1. orthorhombic Sr₈Mn₁₅BeP₁₆ in Pmmn, orthorhombic: ML-DFT (r2SCAN) estimated band gap Eg 0.25 eV
2. ZnNbBiAlOx glass (Zn:Nb:Bi:Al = 55:22:19:4): ML-r²SCAN+rVV10 (remark: a learned potential made the glass) Young's modulus 74 GPa
3. orthorhombic CsNdZnSe₃ in Cmcm, orthorhombic: ML-r²SCAN+rVV10 (remark: without LO-TO splitting) ω_max(Γ) 227 cm-1
4. GaLuP2 in C2: ML-DFT (r2SCAN) ε∞ 11.0